Compound  Space group  Case  Method  Remark  Result
Y3CuSiS7  P63  Zn_{Y}, growth conditions giving the lowest defect formation energy  ML-r2SCAN+rVV10 with HSE06 band edges  further charges may be stable  formation energy with the Fermi level at midgap 0.97 eV
amorphous In41Ag39W20 oxide  -  -  ML-r2SCAN  a learned potential made the glass  ε_s 17.8
AlN(000-1) covered by ScRe2  -  -  ML-r2SCAN  -  interfacial energy 1.83 J/m²
Mg2Pd5Bi  I4/mmm  (107) surface  ML-r2SCAN  -  WF 4.34 eV
SrLi7MgFe4As6  P2/c  (101) surface  ML-r2SCAN  -  IP 3.04 eV
Sb3SeBr6Cl  Pmmn  -  ML-r2SCAN+rVV10  -  valence-band hole effective mass 1.71 mₑ
YMgAgSe4  Pm  -  ML-HSE06  -  optical permittivity ε_opt 9.0
ZnGeP2(110) [I-42d] covered by VN(100) [Fm-3m]  -  -  ML-r2SCAN+rVV10  this method failed a lab check  separation work 0.94 J/m²